Task: estimate the ML-DFT (r2SCAN) result for the point defect Vac_{Co}⁰ in CaCo₄Ga₂ [No. 140] (Co-rich).
Answer: formation enthalpy 0.9 eV

Task: estimate the ML-r2SCAN+rVV10 with HSE06 band edges result for Ta(110) on top of HfGeO₄(001).
Answer: Schottky barrier Φn 1.8 eV